Machine-learning estimates for real and hypothetical materials (not calculations):

formula	space group	system	method	remark	result
AgAuF<sub>4</sub>(110) (I4/mcm)/LiBr(110) (Fm-3m) heterointerface, coincidence cell 3	-	-	ML-r2SCAN+rVV10 with HSE06 band edges	-	valence band offset (film relative to the substrate) -0.59 eV
monolayer MoSSe (Se side down) on As(01-12)	-	-	ML-r2SCAN+rVV10	-	energy per unit area to separate the interface into unrelaxed slabs 0.38 J/m^2
2L-LiSbO<sub>2</sub>	-	-	ML-r2SCAN+rVV10	this method failed a lab check	separation work 0.275 J/m^2
orthorhombic Zn<sub>4</sub>FeRh<sub>2</sub>Au<sub>8</sub>	Cmm2, orthorhombic	-	ML-DFT-r2SCAN	-	G 37.0 GPa
glassy Se<sub>61</sub>Si<sub>21</sub>Ge<sub>18</sub>	-	-	ML-r2SCAN+D3	a learned potential made the glass	formation energy -0.28 eV/atom
LiC(011) (Immm)/Gd<sub>2</sub>Ti<sub>2</sub>O<sub>7</sub>(100) (Fd-3m) heterointerface	-	-	ML-r2SCAN+rVV10 with HSE06 band edges	4f levels left out	valence band offset (film relative to the substrate) 0.51 eV
monoclinic CsNaTiS<sub>3</sub>	C2/c, monoclinic	absolute temperature 300 K	ML-r2SCAN+rVV10	-	κ<sub>lat</sub> without phonon-isotope scattering 1.30 W m⁻¹ K⁻¹
orthorhombic CdNiSn	Pnma, orthorhombic	(001) slab	an ML model of the study of adsorption in HSE06 (starting from r2SCAN's structures)	-	HSE06 ΔE<sub>ads</sub>(H) -0.10 eV
CdInAsTe	Pmn21	(110) surface	ML-DFT-r2SCAN	-	ionization potential 5.34 eV
rhombohedral Co<sub>2</sub>TaSbO<sub>6</sub>	R3, rhombohedral	(0001) slab, from the bulk band edges	ML-DFT-HSE06	-	ionization potential 5.57 eV
Sc7C2Bi3	Cmmm	-	ML-DFT-r2SCAN	-	incompressibility 81 GPa
orthorhombic K<sub>2</sub>WO<sub>3</sub>(SO<sub>3</sub>)	Pnma, orthorhombic	-	ML-DFT-HSE06	-	predicted band gap E<sub>g</sub> 4.71 eV
rhombohedral MgCO<sub>3</sub>	R-3c, rhombohedral	lithium on the magnesium site (Li<sub>Mg</sub>), defect formation energy minimized over growth conditions	ML-r2SCAN with HSE06 band edges	further charges may be stable	defect formation enthalpy with the Fermi energy at midgap -0.40 eV
InAs–CdS<sub>0.5625</sub>Se<sub>0.4375</sub> heterointerface on a (001) InAs substrate	-	-	ML-HSE06 with spin–orbit coupling	this method failed a lab check	conduction band offset (second layer relative to the first layer) 0.35 eV
MgMn6Sb2TeO16	Cmmm	-	ML-r2SCAN+U and HSE06	-	ε<sub>s</sub> 13.0
tetragonal La<sub>6</sub>Au<sub>3</sub>N<sub>2</sub>	I4/mmm, tetragonal	-	ML-DFT-r2SCAN	-	predicted band gap E<sub>g</sub> 0.00 eV
Cu(BF4)F2	P21/c	-	ML-r2SCAN+rVV10	-	hole eff. mass 10.6 m_0
TiAl(101)/rutile-structured SnO<sub>2</sub>(110) interface	-	-	ML-r2SCAN+rVV10 with HSE06 band edges	-	n-SBH -0.51 eV
SrCa4S5	C2/m	Ca on Sr's site, in the growth that favours it most	ML-r2SCAN+rVV10 with HSE06 band edges	further charges may be stable	defect formation enthalpy with the Fermi energy at midgap -0.06 eV
trigonal Rb<sub>3</sub>SrHg<sub>2</sub>I<sub>9</sub>	P-3m1, trigonal	-	ML-DFT-r2SCAN	-	average electron effective mass 0.223 m_0
Pm-3m AuZn(100) on Fm-3m CsF(100), fit 2	-	-	ML-r2SCAN+rVV10	this method failed a lab check	interface separation energy 0.56 J/m^2
SrS<sub>2</sub>(112) (I4/mcm)/Cu<sub>2</sub>ZnSnS<sub>4</sub>(001) (I-4) heterointerface, coincidence cell 2	-	-	ML-r2SCAN+rVV10 with HSE06 band edges	-	valence band offset (film relative to the substrate) 0.20 eV
P21/c clinopyroxene LiScSi<sub>2</sub>O<sub>6</sub>	-	neutral vacant oxygen site (Va<sub>O</sub>), O-rich	ML-DFT-r2SCAN	-	E<sub>form</sub> 5.96 eV
orthorhombic DyNiP<sub>2</sub>	Pnma, orthorhombic	(101) slab	ML-DFT-r2SCAN	-	vacuum work function 4.38 eV